# Values estimated by a neural network (not first-principles results)

ML-DFT-HSE06 predicts that LaAsTe3 in Pna21 has a clamped-ion dielectric permittivity ε(∞) of 15.1. ML-PBE0 gives monoclinic LaZrNbO6 in P21/c, No. 14 a clamped-ion dielectric permittivity ε(∞) of 4.25.